Surrogate-model predictions

- cubic V₃Ge(110) grown on bcc tungsten(110): ML-r2SCAN+rVV10 work of separation 5.8 J/m²
- cubic ZrIr₃(100) grown on orthorhombic platinum tetrafluoride (110): ML-r2SCAN+rVV10 (remark: this method failed a lab check: work of separation) work of separation 4.13 J/m²
- tetragonal Y₂BiO₂(103) grown on zinc-blende beryllium telluride (110): ML-r2SCAN+rVV10 (remark: this method failed a lab check: work of separation) work of separation 0.7 J/m²
- P63/mmc Be(0001) on P41212 TeO2(110): ML-r2SCAN+rVV10 (remark: this method failed a lab check: work of separation) work of separation 1.54 J/m²
- cubic ScPt₃(100) grown on monoclinic zirconium tritelluride (001): ML-r2SCAN+rVV10 work of separation 1.91 J/m²
- Pm-3m RuAl(110) on P-3m1 MgCl2(0001): ML-r2SCAN+rVV10 (remark: this method failed a lab check: work of separation) work of separation 0.26 J/m²
- iron(110) bonded to platinum silicide (011): ML-r2SCAN+rVV10 (remark: this method has passed no lab check, and failed one on pairs that react) work of separation 3.36 J/m²
- gallium(010) bonded to C49-type titanium disilicide (010): ML-r2SCAN+rVV10 (remark: this method has passed no lab check, and failed one on pairs that react) work of separation 2.16 J/m²